Task: estimate the ML-r2SCAN+rVV10 result for the aragonite-type LaBO3 (011)/hexagonal MoTe2 (0001) interface (remark: this method failed a lab check).
Answer: work of separation 0.37 J/m^2

Task: estimate the ML-r2SCAN+rVV10 result for the cubic AlAs (110)/rhombohedral ZnPdF6 (0001) interface (remark: this method failed a lab check).
Answer: work of separation 3.60 J/m^2